| formula | theory | remark | electron barrier [eV] |
|---|---|---|---|
| amorphous Sc1O0.91N0.39 on GaN | ML-r2SCAN with hybrid band edges | a learned potential made the glass; this method failed a lab check | 1.03 |
| amorphous Zn0.6Y0.4O1.2 on GaN | ML-r2SCAN with hybrid band edges | a learned potential made the glass; this method failed a lab check | 0.13 |